olivine LiInGeO4 (2 1 0) was studied in ML-RPBE, where its S adsorption energy (RPBE) equals 0.57 eV.
The (100) surface of Ti3InC (Pm-3m) was studied in ML-RPBE, where its O adsorption energy (RPBE) equals -2.82 eV.
tetragonal S2CTe (1 0 1) (I-42d, No. 122) was studied in ML-BEEF-vdW, on RPBE's structures, where its O adsorption energy (BEEF-vdW) equals 1.00 eV.
Within ML-r²SCAN, hexagonal MgNb2B6 (11-20) (P6/mmm, No. 191) is found to have a meta-GGA (r2SCAN) adsorption energy for *H of -1.03 eV.
trigonal phosphorus(V) nitride (21-30) (P-3, No. 147) was studied in ML-RPBE, where its O adsorption energy (RPBE) equals 1.44 eV.
Within ML-RPBE, monoclinic Na3LiRu2O6 (1 3 1) (C2/m, No. 12) is found to have a N adsorption energy (RPBE) of 1.00 eV.
monoclinic MgGaAl3 (0 0 1) (P21/m, No. 11) was studied in ML-RPBE, where its N adsorption energy (RPBE) equals -0.61 eV.
Within ML-RPBE, cubic Cu2LaGe (1 1 0) (Fm-3m, No. 225) is found to have a N adsorption energy (RPBE) of -0.70 eV.
hexagonal Re3Ru4Pt (0001) (P-6m2, No. 187) was studied in an ML model of the study of adsorption in HSE06+D4 (starting from r2SCAN+rVV10's structures), where its adsorption energy ΔE_O calculated with HSE06+D4 equals -0.47 eV.
Within an ML model of the study of adsorption in HSE06 (starting from r2SCAN's structures), orthorhombic LaAgSn4 (0 1 0) (Cmcm, No. 63) is found to have a N adsorption energy (HSE06) of 0.79 eV.
Within ML-r²SCAN, hexagonal LiRhSn (20-23) (P63/mmc, No. 194) is found to have a ΔE_CO* (r2SCAN) of -1.99 eV.
Within ML-RPBE, trigonal BaSr6Al3Si4Au4 (11-20) (P3m1, No. 156) is found to have a N adsorption energy (RPBE) of -0.82 eV.
tetragonal BaZnSi (1 0 2) (P4/nmm, No. 129) was studied in ML-r²SCAN, where its meta-GGA (r2SCAN) adsorption energy for *H equals -0.45 eV.
Within an ML model of the study of adsorption in HSE06+D4 (starting from r2SCAN's structures), the (001) surface of NiGeMoO6 (P-421m) is found to have an adsorption energy E_ads of OH calculated using HSE06 with the D4 dispersion correction of 1.71 eV.
Within an ML model of the study of adsorption in HSE06 (starting from r2SCAN's structures), triclinic Ag3SrSe4 (1 0 -1) (P1, No. 1) is found to have a F adsorption energy (HSE06) of 0.31 eV.
monoclinic TiMoSb4 (0 1 0) (Cm, No. 8) was studied in an ML model of the study of adsorption in HSE06+D4 (starting from r2SCAN+rVV10's structures), where its adsorption energy ΔE_H calculated with HSE06+D4 equals -1.07 eV.